{"compound": "film of rhombohedral Pd20Te7(01-12) on NaCl-type LiH(100)", "method": "ML-r2SCAN+rVV10", "remark": "this method failed a lab check", "ideal work of separation [J/m^2]": 1.06}
{"compound": "film of orthorhombic Cr3C2(001) on bcc Nb(100), lattice match 4", "method": "ML-r2SCAN+rVV10", "remark": "this method failed a lab check", "ideal work of separation [J/m^2]": 4.49}
{"compound": "film of loellingite FeAs2(010) on orthorhombic Bi2SiO5(100)", "method": "ML-r2SCAN+rVV10", "remark": "this method failed a lab check", "ideal work of separation [J/m^2]": 1.20}
{"compound": "Fm-3m Yb(110) on F-43m GaSb(110)", "method": "ML-r2SCAN+rVV10", "remark": "this method failed a lab check", "ideal work of separation [J/m^2]": 1.94}
{"compound": "film of bcc Na(110) on γ-AgI(110)", "method": "ML-r2SCAN+rVV10", "remark": "this method failed a lab check", "ideal work of separation [J/m^2]": 0.84}
{"compound": "P63/mmc La(0001) on Cmcm YGe3(001)", "method": "ML-r2SCAN+rVV10", "remark": "this method failed a lab check", "ideal work of separation [J/m^2]": 2.34}
{"compound": "R3m NiS(11-20) on R-3 La4Ti3O12(0001)", "method": "ML-r2SCAN+rVV10", "remark": "this method failed a lab check", "ideal work of separation [J/m^2]": 0.62}
{"compound": "film of monoclinic Bi2O3(010) on rhombohedral TiNb3O6(10-11)", "method": "ML-r2SCAN+rVV10", "remark": "this method failed a lab check", "ideal work of separation [J/m^2]": 1.17}
{"compound": "film of cubic Laves phase ScNi2(100) on monoclinic Ga2O3(100)", "method": "ML-r2SCAN+rVV10", "remark": "this method failed a lab check", "ideal work of separation [J/m^2]": 2.19}
{"compound": "film of delafossite PtCoO2(01-12) on orthorhombic Zn2SnO4(010) [spinel (110)]", "method": "ML-r2SCAN+rVV10", "remark": "this method failed a lab check", "ideal work of separation [J/m^2]": 1.76}
{"compound": "film of tetragonal Ba3SiO5(112) on cubic BaSnO3(100)", "method": "ML-r2SCAN+rVV10", "remark": "this method failed a lab check", "ideal work of separation [J/m^2]": 1.69}
{"compound": "film of monoclinic Zn3Mo2O9(101) on tetragonal Ba2HfS4(001)", "method": "ML-r2SCAN+rVV10", "remark": "this method failed a lab check", "ideal work of separation [J/m^2]": 0.77}
{"compound": "Pm-3m Ca3BiN(110) on Fd-3m MgAl2O4(110)", "method": "ML-r2SCAN+rVV10", "remark": "this method failed a lab check", "ideal work of separation [J/m^2]": 1.41}
{"compound": "F-43m GaAs(100) on P63mc CdSe(0001)A", "method": "ML-r2SCAN+rVV10", "remark": "this method failed a lab check", "ideal work of separation [J/m^2]": 1.54}
{"compound": "film of chalcopyrite MgGeAs2(110) on orthorhombic Sc2Se3(001)", "method": "ML-r2SCAN+rVV10", "remark": "this method failed a lab check", "ideal work of separation [J/m^2]": 0.95}
{"compound": "Im-3m Li(110) on Fm-3m Cu(100)", "method": "ML-r2SCAN+rVV10", "remark": "this method failed a lab check", "ideal work of separation [J/m^2]": 2.07}
{"compound": "Pnna GeAsSe(001) on P42/mnm TiO2(100)", "method": "ML-r2SCAN+rVV10", "remark": "this method failed a lab check", "ideal work of separation [J/m^2]": 0.23}
{"compound": "film of monoclinic GdNbO4(110) on cubic SnTe(110)", "method": "ML-r2SCAN+rVV10", "remark": "this method failed a lab check", "ideal work of separation [J/m^2]": 0.62}
{"compound": "film of rhombohedral NaScO2(0001) on trigonal BaMg2As2(0001)", "method": "ML-r2SCAN+rVV10", "remark": "this method failed a lab check", "ideal work of separation [J/m^2]": 0.86}
{"compound": "P63/mmc Mo2GaC(0001) on Fm-3m VN(100)", "method": "ML-r2SCAN+rVV10", "remark": "this method failed a lab check", "ideal work of separation [J/m^2]": 3.50}
{"compound": "Fm-3m NaCl(100) on R-3m B13C2(0001)", "method": "ML-r2SCAN+rVV10", "remark": "this method failed a lab check", "ideal work of separation [J/m^2]": 0.44}
{"compound": "Fm-3m NaCl(110) on Pmc21 ScAlN2(100) [wurtzite (11-20)]", "method": "ML-r2SCAN+rVV10", "remark": "this method failed a lab check", "ideal work of separation [J/m^2]": 0.85}
{"compound": "film of orthorhombic MoP2(021) on rhombohedral LiRhO2(0001)", "method": "ML-r2SCAN+rVV10", "remark": "this method failed a lab check", "ideal work of separation [J/m^2]": 0.73}
{"compound": "R-3c InBO3(10-14) on Fm-3m Ir(111)", "method": "ML-r2SCAN+rVV10", "remark": "this method failed a lab check", "ideal work of separation [J/m^2]": 1.57}
{"compound": "film of cubic CsF(100) on rhombohedral CaCO3(10-14)", "method": "ML-r2SCAN+rVV10", "remark": "this method failed a lab check", "ideal work of separation [J/m^2]": 0.52}
{"compound": "Fm-3m Pb(111) on P-3m1 CaMg2As2(0001)", "method": "ML-r2SCAN+rVV10", "remark": "this method failed a lab check", "ideal work of separation [J/m^2]": 0.68}
{"compound": "film of cubic MgTe2(100) on cubic Si(100)", "method": "ML-r2SCAN+rVV10", "remark": "this method failed a lab check", "ideal work of separation [J/m^2]": 1.17}
{"compound": "P63/mmc Ta3AlC2(0001) on I-42m Cu2ZnSiTe4(001)", "method": "ML-r2SCAN+rVV10", "remark": "this method failed a lab check", "ideal work of separation [J/m^2]": 2.53}
{"compound": "film of marcasite-type CuSe2(010) on AlB2-type YSi2(11-20)", "method": "ML-r2SCAN+rVV10", "remark": "this method failed a lab check", "ideal work of separation [J/m^2]": 1.27}
{"compound": "I-42d CuAlSe2(110) on P63mc GaN(11-20)", "method": "ML-r2SCAN+rVV10", "remark": "this method failed a lab check", "ideal work of separation [J/m^2]": 1.12}
{"compound": "film of hexagonal BeO(10-10) on tetragonal Ag2BaGeS4(001)", "method": "ML-r2SCAN+rVV10", "remark": "this method failed a lab check", "ideal work of separation [J/m^2]": 0.51}
{"compound": "film of thortveitite-type In2Si2O7(110) on λ-LaBO3(101)", "method": "ML-r2SCAN+rVV10", "remark": "this method failed a lab check", "ideal work of separation [J/m^2]": 1.29}